Surrogate-model predictions

TiSi2 (001) [Fddd] on Mn2Au (110) by surrogate r²SCAN+rVV10 => work of separation 3.4 J/m²
ZrTe2 (0001) on PdTe (0001) by surrogate r²SCAN+rVV10 => work of separation 1.2 J/m²
YPtSb (100) on SnO2 (110) by surrogate r²SCAN+rVV10 => work of separation 1.9 J/m²
PdCu3 (111) on Ni (100) by surrogate r²SCAN+rVV10 => work of separation 3.8 J/m²